Estimates for ideal, clean interfaces

Ag(111) (Fm-3m) covered by Nb5N6(10-12) (P63/mcm) was studied in ML-estimated r²SCAN+rVV10, where its work of separation per unit area equals 1.49 J m-2.
Within ML-estimated r²SCAN+rVV10, Cu2ZnSiS4(010) (Pmn21) covered by WC(10-11) (P-6m2) (remark: this method failed a lab check: work of separation) is found to have a work of separation per unit area of 1.86 J m-2.
ZnPdF6(0001) (R-3) covered by Tc(0001) (P63/mmc) was studied in ML-estimated r²SCAN+rVV10 (remark: this method failed a lab check: work of separation), where its work of separation per unit area equals 3.73 J m-2.
CuInO2(11-20) (R-3m) covered by ZnSe(110) (F-43m) was studied in ML-estimated r²SCAN+rVV10, where its work of separation per unit area equals 1.02 J m-2.
I4/mcm CuAl2(101) on Pm-3m TiRu(100) was studied in ML-estimated r²SCAN+rVV10, where its work of separation per unit area equals 4.75 J m-2.
Within ML-estimated r²SCAN+rVV10, BaTiO3(110) (P4mm) covered by SrCN2(01-12) (R-3m) is found to have a work of separation per unit area of 1.32 J m-2.
NbTe2(10-1) (C2/m) covered by Ta2Se(001) (P4/nmm) was studied in ML-estimated r²SCAN+rVV10, where its work of separation per unit area equals 0.3 J m-2.
Within ML-estimated r²SCAN+rVV10, HfMo2(111) (Fd-3m) covered by NbIr3(111) (Pm-3m) is found to have a work of separation per unit area of 5.88 J m-2.
As2Te3(201) (C2/m) covered by Sn(110) (I41/amd) was studied in ML-estimated r²SCAN+rVV10 (remark: this method failed a lab check: work of separation), where its work of separation per unit area equals 0.54 J m-2.
Within ML-estimated r²SCAN+rVV10, Co2B(110) (I4/mcm) covered by Pb(111) (Fm-3m) is found to have a work of separation per unit area of 2.99 J m-2.
Nb(110) on Mg-ended KMgF3(001) (cubic perovskite structure) was studied in ML-estimated r²SCAN+rVV10 (remark: this method failed a lab check: a work of adhesion's change between two substrates), where its interface separation energy equals 0.61 J m-2.
Within ML-estimated r²SCAN+rVV10, TiO2(110) (P42/mnm) covered by CuSe2(001) (Pnnm) (remark: this method failed a lab check: work of separation) is found to have a work of separation per unit area of 0.73 J m-2.